Surrogate-model predictions for real and hypothetical materials (not first-principles results)

We ran ML-r²SCAN+rVV10 with HSE06 band edges on a KZnF<sub>3</sub>(100)/ZnTe(110) stack and found that its valence offset (film less substrate) is -3.2 eV.